Estimated by a model fitted to DFT

* wurtzite GaN, Na_Ga-Ni_i pair: surrogate HSE06 binding energy at E_F = mid-gap 2.06 eV
* zinc-blende GaAs [F-43m], nearest-neighbor pair of an extra, interstitial hydrogen atom and an aluminum atom occupying a gallium site: ML-estimated HSE06 binding energy of the pair in charge state +1 0.08 eV
* silicon, Au_Si-Cl_i complex: ML-HSE06 fixed-charge binding energy for Au_Si(+1) + Cl_i(+1) → Au_Si–Cl_i(+2) 0.67 eV
* monoclinic Ga2O3, Be at a site normally held by Ga and the Cu_i defect on neighbouring sites: estimated HSE06 (remark: shallow levels aren't counted) ε(+1/0) − E_V 2.54 eV
* molybdenite (MoS2) [P63/mmc], one Nb atom in place of a host Mo atom next to Lu substituting for Mo: ML-HSE06 binding energy for E_F pinned at the conduction band's bottom -0.54 eV
* tetragonal rutile SnO2, Al on Sn's site next to Sc on Sn's site: ML-predicted HSE06 binding energy (positive if they attract) (Al_Sn(0) + Sc_Sn(+1) → Al_Sn–Sc_Sn(+1)) 0.91 eV
* bixbyite In2O3, Hf-on-In substitution in the first coordination shell of the Mn_i defect: surrogate HSE06 complex binding energy with E_F at the conduction band's bottom 0.04 eV
* HfZrO4 [Pc], Ag on Zr's site next to Ag on Zr's site, an ordered alloy: surrogate HSE06 (remark: shallow levels aren't counted) transition level above valence band (+1/0) 0.49 eV
* monoclinic ZrO2, Zn occupying one Zr site directly beside one Ni atom in an interstitial position: ML-predicted HSE06 (remark: shallow levels aren't counted) ε(-1/-2) above the valence band maximum 3.67 eV
* germanium, extra H atom between lattice sites in the first coordination shell of Ag at a site normally held by Ge: ML-HSE06 binding energy (positive if they attract) (Fermi level at mid-gap) 1.1 eV
* wurtzite AlN, B on Al's site next to interstitial Be: surrogate HSE06 (remark: shallow levels aren't counted) transition level below conduction band (+2/0) 1.8 eV
* zinc-blende GaP, Pd(i) carrying total charge 0: ML-estimated HSE06 energy barrier for diffusion (excluding formation) 0.46 eV
* SiO2 [P3221], P(i) with charge +5, α-quartz: ML-estimated r2SCAN migration enthalpy 1.44 eV
* orthorhombic Si2N2O, Na on Si's site next to Na on Si's site: surrogate HSE06 binding energy (positive if they attract) (between neutral defects) 2.89 eV
* α-Al2O3, S substituting for O next to an extra, interstitial Ni atom: ML-HSE06 binding energy associated with S_O(0) + Ni_i(0) → S_O–Ni_i(0) 0.48 eV
* HfO2 [Pca21], Ru in interstitial configuration carrying total charge 0, polar orthorhombic: surrogate r2SCAN long-range migration barrier 1.96 eV
* InGaZnO4 [P2/m], complex of As in place of one Ga atom and Sc on the In site, an ordered alloy: surrogate HSE06 (remark: shallow levels aren't counted) +2/0 level relative to the VBM 2.71 eV
* cubic diamond (C), complex of a nitrogen atom occupying a carbon site and silicon in place of one carbon atom: ML-HSE06 binding energy at E_F = the valence band's top 1.14 eV
* bixbyite Y2O3, complex of sodium replacing an yttrium atom and zinc replacing an yttrium atom: ML-HSE06 pair binding energy (Na_Y(-2) + Zn_Y(0) → Na_Y–Zn_Y(-2)) 0.43 eV
* argutite (GeO2), phosphorus substituting for oxygen paired with a nitrogen atom at an interstitial site: ML-HSE06 (remark: shallow levels aren't counted) thermodynamic charge transition level (-1/-2) from the valence band 3.25 eV
* BAs, interstitially diffusing Ni with charge +2, zinc-blende: surrogate r2SCAN kinetic barrier to long-range diffusion 1.76 eV
* 4H-SiC [P63mc], chlorine atom occupying a carbon site paired with ruthenium replacing a silicon atom: surrogate HSE06 binding energy for Cl_C(+3) + Ru_Si(0) → Cl_C–Ru_Si(+3) 0.95 eV
* wurtzite ZnO, B_Zn-In_Zn complex: surrogate HSE06 binding energy (positive if they attract) (Fermi level at the conduction band's bottom) -0.36 eV